# Neural-network predictions for known or invented materials (not calculations)

ML-r2SCAN+rVV10 run on melt-quenched amorphous Ge43S32Sn15Sb10 (remark: a learned potential made the glass) finished: Young's modulus (Y) = 45.0 GPa
ML-r2SCAN+rVV10 run on melt-quenched amorphous SiO2-Y2O3-TiO2 (molar ratio 78.3:8.7:13) (remark: a learned potential made the glass) finished: Young's modulus (Y) = 71 GPa
ML-r2SCAN+rVV10 run on amorphous Ta40Si35Zr25 oxide (remark: a learned potential made the glass) finished: Young's modulus (Y) = 83 GPa
ML-r2SCAN+rVV10 run on melt-quenched amorphous HfO2-ZrO2-TiO2 (33 mol% ZrO2 and 20 mol% TiO2, balance HfO2) (remark: a learned potential made the glass) finished: Young's modulus (Y) = 141 GPa